Estimated by a model fitted to DFT

| Compound | Space group | System | Functional | Remark | Result |
|---|---|---|---|---|---|
| β-Ga2O3 | - | C on O's site next to Fe on Ga's site | surrogate HSE06 | - | binding energy (positive if they attract) (between neutral defects) 0.02 eV |
| SrTiO3 | - | P interstitial, q = -1, tetragonal | surrogate HSE06 | - | long-range migration barrier 1.26 eV |
| zinc-blende ZnTe | - | Zn-site Zr with an adjacent Zn vacancy carrying total charge -2 | ML-predicted r2SCAN | - | migration barrier 1.57 eV |
| cuprite Cu2O | - | complex of an extra, interstitial Cr atom and a H interstitial | ML-HSE06 | - | binding energy (positive if they attract) (Cr_i(+1) + H_i(0) → Cr_i–H_i(+1)) 1.24 eV |
| BeO | P63mc | vacancy-mediated C diffusion, wurtzite, on O's site, paired with a vacancy of O, charge 0 | estimated r2SCAN | - | diffusion barrier 3.24 eV |
| monoclinic HfO2 | P21/c | Lu_Hf substitution paired with substitutional Na on the Hf sublattice | surrogate HSE06 | - | binding energy of the pair in charge state +1 0.65 eV |
| α-quartz SiO2 | - | Na at a Si site paired with a Zr_Si substitution | ML-HSE06 | - | energy lowering upon pairing, Na_Si(0) + Zr_Si(0) → Na_Si–Zr_Si(0) 1.18 eV |
| α-GaN | - | Si substituting for N paired with Ti substituting for Ga | ML-estimated HSE06 | - | fixed-charge binding energy (q = +4) -0.59 eV |
| bixbyite In2O3 | - | Ga atom occupying an In site next to interstitial N | surrogate HSE06 | shallow levels aren't counted | +1/0 ionization level above the VBM 2.12 eV |
| 4H-SiC | - | Cl in place of one C atom next to a N atom occupying a C site | ML-estimated HSE06 | shallow levels aren't counted | depth of the +3/+2 level below the CBM 1.57 eV |
| wurtzite AlN | P63mc | Co_i-Li_i pair | surrogate HSE06 | - | complex binding energy, Co_i(-1) + Li_i(+1) + e⁻ → Co_i–Li_i(-1) 1.22 eV |
| zinc-blende GaAs | - | As on Ga's site next to interstitial Li | ML-predicted HSE06 | - | binding energy (positive if they attract) (As_Ga(0) + Li_i(+1) → As_Ga–Li_i(+1)) 0.32 eV |